Estimates, from a fitted model

Importantly, the ML-estimated Young's modulus of Ti₀.₈₆W₀.₁₄C is 547 gigapascals.

Key facts about Al₄Ca₁₅P₁₄
• ML-estimated elastic modulus: 86 GPa